Rough figures, taken from calculations and perturbed at random.

Density functional theory with approximate r²SCAN puts the energy of the interstitial configuration in the interior of the Si0.5Ge0.5 layer, measured from the primary interface site for an interstitial Cl atom at the Si0.5Ge0.5-on-Si(111) interface (1.95×10¹⁴ per cm²) (remark: the alloy is an ordered stand-in) at about -0.04 eV.
According to approximate r²SCAN, the substitutional impurity energy in the third atomic plane of silicon, referenced to the principal interface site for the Ge/Si(110) heterojunction with Zn on an interfacial Ge or Si site (1.59×10¹⁴ per cm²) equals 0.76 eV.
What does approximate r²SCAN give for the energy of an interstitial in bulk Si relative to the main interface site of F as an interstitial at the interface of Si0.5Ge0.5 on Si(110) (1.19×10¹⁴ per cm²) (remark: the alloy is an ordered stand-in)? 0.01 eV.
Approximate r²SCAN predicts the substitutional impurity energy in the third atomic plane of silicon, referenced to the principal interface site for N in place of Si at the interface of GaP on Si(001) (1.69×10¹⁴ per cm²) (remark: another sort of site lies lower) to be about 0.61 eV.
Approximate r²SCAN puts the substitutional impurity energy in the third atomic plane of silicon, referenced to the principal interface site for phosphorus occupying Ge or Si lattice sites at the interface of Si0.5Ge0.5 on (001)-oriented silicon (1.69×10¹⁴ per cm²) (remark: the alloy is an ordered stand-in) at about -0.01 eV.
Evaluating the substitutional impurity energy in the third atomic plane of silicon, referenced to the principal interface site for the Ge/Si(111) heterojunction with Mg on an interfacial Ge or Si site (1.95×10¹⁴ per cm²) with approximate r²SCAN gives about 0.88 eV.
The predicted ΔE (substituting for Ga in bulk GaSb, relative to the main interface site) for the Ge-on-Ga substitutional defect at the interface of InAs on (001)-oriented GaSb (1.33×10¹⁴ per cm²), using approximate r²SCAN, is about 0.00 eV.
